Estimates, from a fitted model

Columns: ML-estimated thermal conductivity [W/(m K)]; ML-estimated Debye temperature θ_D [kelvin]; ML-estimated incompressibility [GPa]; ML-estimated melting point [kelvins]; ML-estimated elastic modulus [GPa]
CuInRh2 is 70 300 180 1595 168
HfTe4.5S0.5 is 0.76 147 28.2 1095 37.1
SmAgTe2 is 0.86 184 45.4 1370 56
Ni21Sb2Si6 [#225] is 12.4 405 187 1507 209
Zr0.2Nb0.8C0.964 is 38.1 767 277 3584 471
KBiSeO is 0.89 190 39.4 1043 49.3
Ce0.92Nd0.08O1.885 is 8.4 448 195 2722 212
YbDyTiO5 is 2.71 433 151 2368 196